According to ML-r2SCAN+rVV10 with HSE06 band edges, a FeCo(110)/Cs2O(0001) stack (remark: this method failed a lab check) has a hole barrier of 0.5 eV.
According to ML-r2SCAN, Nb12CrO10 in I4mm has a largest atomic moment of 2.3 μB.
At the ML-r2SCAN+U level, CrMgSBr5 in P-1 shows a Debye temperature of 169 K.
At the ML-r2SCAN level, GeIrSi in Pnma shows a least unscreened plasma energy over polarisations of 3.8 eV.